| Formula | Space group | Case | Functional | Remark | Result |
|---|---|---|---|---|---|
| PtGe₂(101)/Ti₃AlC(100) stack | - | - | ML-r2SCAN+rVV10 | this method failed a lab check | work of interfacial separation 3.1 J m⁻² |
| Al₄NiGa(211) surface | P4/mcc | - | an ML model of the study of adsorption in HSE06 (starting from r2SCAN's structures) | - | HSE06 adsorption energy of H -0.3 eV |
| ScHfFeRu(100) surface | P4mm | - | ML-DFT (r2SCAN) | - | work function Φ 3.6 eV |
| MoSe₂(0001)/tetragonal ZrO₂(101) stack | - | - | ML-r2SCAN+rVV10 | this method failed a lab check | work of interfacial separation 0.4 J m⁻² |
| Ba₂AlPuO₆ | P1̄ | - | ML-hybrid DFT (HSE06) | - | estimated energy band gap 2.8 eV |
| Cu₆Ge₇Ir₃ | R3 | - | ML-r2SCAN, quasi-harmonic to first order | - | mean linear thermal expansion coefficient at 300 K from r2SCAN 12 ppm/°C |
| amorphous Mo67Zr27Hf6 | - | - | ML-DFT (r2SCAN) | a learned potential made the glass | formation energy 0.2 eV atom⁻¹ |
| PtSc₂ZrO₆ | Cmmm | - | ML-DFT (r2SCAN) | - | E_f -3.0 eV atom⁻¹ |
| MgIrSn | P6̄2c | neutral missing tin atom (v_{Sn}), at the Sn-rich extreme | ML-DFT (r2SCAN) | - | defect formation energy 2.4 eV |
| Ti₅Ru₂ | C2/c | (Ru_Ti + Ti_Ru) defect complex, charge: 0 | ML-DFT (r2SCAN) | - | site-exchange energy for two neighboring atoms 1.4 eV |
| TaNbAlFeO₈ | Pbcn | - | ML-r2SCANh | - | ε(0) 38 |
| S₇₉Y₂₁ glass | - | - | ML-r2SCAN+rVV10 | a learned potential made the glass | formation energy -0.9 eV atom⁻¹ |
| ordered Ba₀.₅Ca₀.₅F₂(100) surface | Cmc2₁ | from the bulk band edges | ML-r2SCAN+U | - | VBM depth below vacuum 7.2 eV |
| HfTe₂/ML MoSSe (S side down) | - | - | ML-r2SCAN+rVV10 | - | work of separation without relaxation 0.3 J m⁻² |
| AlSb₀.₆₂₅As₀.₃₇₅–Ga₀.₁₂₅In₀.₈₇₅P heterointerface, pseudomorphic on InP(110) | - | - | ML-HSE06 with spin–orbit coupling | this method failed a lab check | barrier height for electrons going from AlAs₀.₃₇₅Sb₀.₆₂₅ to In₀.₈₇₅Ga₀.₁₂₅P -0.5 eV |
| Hg0.3125Mg0.6875Se/In0.375Al0.625As on CdSe(110) | - | - | ML-HSE06 with spin–orbit coupling | this method failed a lab check | barrier height for holes going from Hg₀.₃₁₂₅Mg₀.₆₈₇₅Se to In₀.₃₇₅Al₀.₆₂₅As -0.9 eV |